Machine-learning estimates, not calculations

With ML-predicted hybrid DFT (HSE06), we obtain for Sn on the Hf site neighboring an O-on-Hf antisite defect in monoclinic HfO2 a binding energy (positive if they attract) (O_Hf(0) + Sn_Hf(0) → O_Hf–Sn_Hf(0)) of 0.27 eV. Calculations on K on Zr's site next to Y on Zr's site in HfZrO4 in Pc (an ordered alloy) with ML-hybrid DFT (HSE06) yield a binding energy (positive if they attract) (K_Zr(+2) + Y_Zr(0) → K_Zr–Y_Zr(+2)) of 0.16 eV. Calculations on an O interstitial neighboring Fe on the Ga site in GaN with ML-predicted hybrid DFT (HSE06) yield a binding energy (positive if they attract) (Fermi level at the valence band's top) of 0.45 eV.